Estimates, from a fitted model

Columns: ML-estimated highest phonon frequency [cm^-1]; ML-estimated bulk modulus B [GPa]; ML-estimated thermal conductivity [W/(m K)]
Ta4Te16Pd2.4Pt0.6 = 213 41 5.8
Co0.99Ni0.01P = 438 180 18.2
HfAg2F6 (Fm-3m) = 543 56 0.92
F = 1108 4.0 2.33
Rb2PtBr6 = 238 14 0.65
Ga0.9In0.1As = 270 72 11.9
La2ZnSnO6 = 665 150 3.22
Hf0.02Zr0.98SiO4 = 1006 230 11.8
LiCo2Mo2H3O10 (C2/m) = 1973 62 1.85
SrCoO4 = 851 61 2.43
TaBr2O (C2) = 642 37 2.41
Gd5InTeO8 = 606 120 2.69
LiNb3(BiS3)4 = 430 46 0.80
Ca3In2AsN3 = 573 80 2.97
Ag2SnTe3 = 186 36 0.57
CSe = 1231 6.6 6.1
BiAg(AsSe3)2 = 254 36 0.63
V3Sb7Se18 = 299 30 0.80
Ba2Re3O9 = 722 150 4.02
RbNaMoO4 = 908 31 1.65
Cr4PbS8 = 404 67 1.65
BiClSe = 227 30 0.98
AgP2F12 = 995 14 1.68
HfMo3O8 = 803 210 6.1